{"compound": "AlAu4MgMn2", "space_group": "R-3m", "method": "ML-r2SCAN", "bulk over shear modulus": 4.27}